Task: estimate the ML-HSE06 with spin-orbit coupling where it matters, averaged at 300 K, over all directions result for Rb6PbCl8 (C2/m).
Answer: average effective mass of holes with the HSE06 hybrid functional 12 m_0

Q: What does ML-DFT-r2SCAN give for La₃Ta₂O₂N₅ (I4/mmm)?
A: The mh* is 0.8 m_0.

Q: What does ML-DFT-r2SCAN give for K2Te2O7 (P21/c)?
A: The mh* is 4 m_0.

Q: What does ML-DFT-r2SCAN give for TaCOF₇ (Cm)?
A: The mh* is 28 m_0.